| Formula | Symmetry | System | Functional | Remark | Result |
|---|---|---|---|---|---|
| Tl2ZnSiTe4(310) slab | I-42m | - | ML-r2SCAN meta-GGA | - | E_surf 0.20 J m-2 |
| Ba5Sb4 | Cmce | W_Sb | ML-HSE06 hybrid DFT | further charges may be stable | (0/-) defect level above the top of the valence band 0.54 eV |